A fitted model's guesses for possibly hypothetical materials (not calculations)

formula; symmetry; system; functional; remark; result
junction between ZnₓMg₁₋ₓTe (x = 0.8125) and InₓGa₁₋ₓAs (x = 0.6875) (substrate: InAs₀.₆₈₇₅P₀.₃₁₂₅(001)); -; -; ML-HSE06 + spin-orbit coupling; this method failed a lab check; E_v(first layer) - E_v(second layer) -0.2 eV
Li3NaOs2O8; P-3m1; -; ML-r²SCAN; -; predicted band gap 0.7 eV
FrGa₃S₅; P2₁/c; -; ML-r²SCAN+rVV10; -; m_e* 0.4 m0
SeSn; Fm3̄m; neutral selenium vacancy, Se-rich; ML-r²SCAN+rVV10; -; E_form 2.3 eV